Estimates, from a fitted model

# ML-estimated lattice constant c [ångströms]; ML-estimated melting point [K]; ML-estimated bulk modulus [GPa]
Ag3SmSi (space group P4mm): 6.0 1323 88
AlSiW (space group P-62m): 6.0 1994 192
EuY2ClO4 (space group P4/mmm): 10.5 2041 93
CoDyCaO4 (space group I4/mmm): 12.1 2049 154
Cd3N (space group P6_322): 8.3 827 71
CuFeTbBaS5 (space group P4mm): 8.7 1337 56
Ti0.8Al0.2 (space group P6_3/mmc): 5.2 1715 107
Sm26Sn9Ru8 (space group P4/mbm): 7.3 1328 60
CrH12NiN4O4 (space group I4_1/amd): 10.1 652 33.3
Ga0.479Al0.479In0.0394Se1.0026 (space group P6_3/mmc): 20.4 1138 29.2
InLa2Ge2 (space group P4/mbm): 4.71 1461 60
BO14 (space group R-3m): 9.6 267 10.1
CoCdC4Se4N4 (space group I-4): 7.0 587 15.6
Tb0.7Zr0.3ZnIn5 (space group P4/mmm): 13.0 967 61
KCdCoH6 (space group P-31c): 7.5 675 26.3
TiZrIn0.9Cd0.1C (space group P6_3/mmc): 16.0 2059 131
TiGeW (space group P-62m): 4.00 2138 196
Be2Li2SrF8 (space group R-3m): 20.2 909 55
Nb2O0.16Se0.84C (space group P6_3/mmc): 13.5 2236 188
Mn2.66Rh5Si0.2B1.8 (space group P4/mbm): 3.26 1689 214
Zn3Si10 (space group P63/mmc): 10.7 1000 83
Ti2FeSb2Pd (space group R3m): 10.9 1494 124
SrErCoO4 (space group I4/mmm): 12.1 1976 141
RbP3S2O12 (space group P6_3): 12.6 717 23.3